Estimated by a model fitted to DFT

crystal & functional & remark & interfacial work of separation [J/m^2] \\
\hline
BeS(110) (F-43m)/GeTe(11-20) (R3m) junction & ML-r²SCAN+rVV10 & - & 0.3 \\
CdS(100) (F-43m)/CuRhO$_2$(01-12) (R-3m) junction & ML-r²SCAN+rVV10 & - & 1.1 \\
Zr$_2$Si(101) (I4/mcm)/In$_2$Ge$_2$O$_7$(111) (C2/m) junction & ML-r²SCAN+rVV10 & this method failed a lab check: work of separation & 3.3 \\
CoGa$_3$(001) (P4$_2$/mnm)/LiF(100) (Fm-3m) junction & ML-r²SCAN+rVV10 & this method failed a lab check: work of separation & 0.4 \\
YGa$_2$(0001) (P6/mmm)/VRh$_3$(110) (Pm-3m) junction & ML-r²SCAN+rVV10 & - & 4.1 \\
Ag(100) (Fm-3m)/Ni$_3$P(100) (I-4) junction & ML-r²SCAN+rVV10 & - & 2.3 \\
NdZn(110) (Pm-3m)/HfO$_2$(001) (P4$_2$/nmc) junction & ML-r²SCAN+rVV10 & this method failed a lab check: work of separation & 1.7 \\
TiPtSn(110) (F-43m)/SnS(100) (Pnma) junction & ML-r²SCAN+rVV10 & - & 1.4 \\
Hf$_2$Si(101) (I4/mcm)/LaMg(100) (Pm-3m) junction & ML-r²SCAN+rVV10 & - & 2.2 \\
TiGa$_3$(001) (I4/mmm)/HfO$_2$(100) (P4$_2$/nmc) junction & ML-r²SCAN+rVV10 & this method failed a lab check: work of separation & 1.6 \\
CuCrO$_2$(1-102) (R-3m)/Sr$_2$Nb$_2$O$_7$(010) (Cmc2$_1$) junction & ML-r²SCAN+rVV10 & - & 1 \\
Ni$_3$P(100) (I-4)/TiPtGe(110) (F-43m) junction & ML-r²SCAN+rVV10 & this method failed a lab check: work of separation & 3.4 \\
Pbam Y4C5(010) on R-3 Pd20Te7(11-20) & ML-r²SCAN+rVV10 & - & 2.8 \\
Fm-3m Rh(110) on Cmcm ZrGe2(021) & ML-r²SCAN+rVV10 & - & 4.2 \\
Zr(0001) (P6$_3$/mmc)/VB$_2$(10-11) (P6/mmm) junction & ML-r²SCAN+rVV10 & - & 4.6 \\
Zn(0001) (P6$_3$/mmc)/CuMnAs(001) (P4/nmm) junction & ML-r²SCAN+rVV10 & - & 2.5 \\
Ta-terminated TaB$_2$(0001) (aluminium diboride structure) covered by Pt(001) & ML-r²SCAN+rVV10 & this method has passed no lab check, and failed one on pairs that react & 6.8 \\
CaP(10-10) (P-62m)/BaSiN$_2$(010) (Cmce) junction & ML-r²SCAN+rVV10 & - & 1.2 \\
CuNbO$_3$(110) (C2/m)/RuTe$_2$(100) (Pa-3) junction & ML-r²SCAN+rVV10 & - & 0.9 \\
PbZrO$_3$(001) (Pbam)/BaCu$_2$O$_2$(001) (I4$_1$/amd) junction & ML-r²SCAN+rVV10 & - & 2.3 \\
KZnF$_3$(110) (Pm-3m)/Bi$_2$In$_4$S$_9$(001) (P2$_1$/m) junction & ML-r²SCAN+rVV10 & - & 0.8 \\
ThN(100) (Fm-3m)/CoSi(110) (P2$_1$3) junction & ML-r²SCAN+rVV10 & - & 2.3 \\
Rh$_2$S$_3$(010) (Pbcn)/TaRuSb(110) (F-43m) junction & ML-r²SCAN+rVV10 & - & 3 \\
WSi$_2$(001) (I4/mmm)/YSi$_2$(10-10) (P6/mmm) junction & ML-r²SCAN+rVV10 & - & 2.3 \\
Tl(10-10) (P6$_3$/mmc)/Ti$_2$AlN(0001) (P6$_3$/mmc) junction & ML-r²SCAN+rVV10 & - & 2.4 \\
PtCoO$_2$(0001) (R-3m)/LaZn$_5$(0001) (P6/mmm) junction & ML-r²SCAN+rVV10 & - & 5 \\
PbTe(111) (Fm-3m)/SrSi$_6$N$_8$(010) (Imm2) junction & ML-r²SCAN+rVV10 & - & 0.6 \\
SrPd$_2$(111) (Fd-3m)/PdCoO$_2$(01-15) (R-3m) junction & ML-r²SCAN+rVV10 & - & 2.2 \\
Ni$_3$Se$_2$(10-11) (R32)/Yb(110) (Fm-3m) junction & ML-r²SCAN+rVV10 & - & 2.1 \\
Zn(0001) (P6$_3$/mmc)/AuBr(001) (P4$_2$/ncm) junction & ML-r²SCAN+rVV10 & this method failed a lab check: work of separation & 0.3 \\
V$_2$C(111) (ζ-Fe2N structure) covered by Ce(111) & ML-r²SCAN+rVV10 & this method has passed no lab check, and failed one on pairs that react & 3.3 \\
MgF$_2$(101) (rutile structure) covered by Ca(001) & ML-r²SCAN+rVV10 & this method failed a lab check: a work of adhesion's change between two substrates & 0.6 \\